## amorphous Nb91La9 oxynitride with 50% N
ML-r²SCAN+rVV10 results
remark: a learned potential made the glass
formation energy: -2.1 eV/atom

## C$_{10}$H$_8$Cl$_2$O$_3$ in Cc
ML-r²SCAN+rVV10 results
hole mass: 9 m_0

## Rh(111) on Ga2O3(100) (β-gallia structure)
ML-r²SCAN+rVV10 with HSE06 band edges results
E$_c$ − E$_F$ at the interface: 0.8 eV

## Fr4MnBr6 in I4/mmm
ML-r²SCAN+U+rVV10 results
modulus of rigidity (G): 7 GPa

## Y$_2$WO$_6$ (yttrium tungsten oxide) in Pc, N at the O position (NO)
ML-r²SCAN with HSE06 band edges results
remark: further charges may be stable
(+/0) CTL above the VBM: 1.9 eV

## C13H10BrNO in P21
ML-r²SCAN+rVV10 results
predicted energy band gap: 3.1 eV

## Lu$_2$HfO$_5$ (lutetium hafnium oxide) in C2/c
ML-r2SCAN results
predicted energy band gap: 4.7 eV

## Sr4AsPCl2 in R-3m, neutral Cl vacancy, Cl-rich
ML-r2SCAN results
energy of formation: 4.8 eV

## MnO$_5$Te in P2$_1$/c
ML-HSE06 results
predicted energy band gap: 2.5 eV

## amorphous Zr81P14Co5
ML-r2SCAN results
remark: a learned potential made the glass; the modulus is about 15% above a fully relaxed glass's
elastic modulus: 91 GPa

## film of Ar(111) on CoSn(0001)
ML-r²SCAN+rVV10 results
remark: this method failed a lab check
ideal work of separation: 0.2 J/m²

## a-Al$_{0.59}$Si$_{0.29}$Zr$_{0.12}$O$_{1.705}$
ML-r²SCAN with HSE06's shift results
remark: a learned potential made the glass; this method failed a lab check
predicted E$_g$ (Tauc): 5.7 eV

## NiPd$_3$O$_8$ (nickel palladium oxide) in P4$_3$32, vacancy on the O sublattice (VO)
ML-DD-RSH-CAM results
remark: further charges may be stable
(+/0) CTL above the VBM: 1.3 eV

## BaMg$_4$Au$_2$O$_8$ (barium magnesium gold oxide) in I4/mmm, vacancy on the Au sublattice (VAu), growth conditions giving the lowest defect formation energy
ML-r²SCAN with HSE06 band edges results
remark: further charges may be stable
energy of defect formation with the Fermi level at the gap centre: 4.1 eV

## Ga$_2$Se$_6$Si$_2$Sn$_3$Sr in R$\bar{3}$m, antisite Se on the Si sublattice (SeSi)
ML-HSE06 results
remark: further charges may be stable
(0/−) CTL above the VBM: 0.6 eV

## PbCrPaO$_6$ (lead chromium protactinium oxide) in P312
ML-r2SCAN results
hole mass: 6 m_0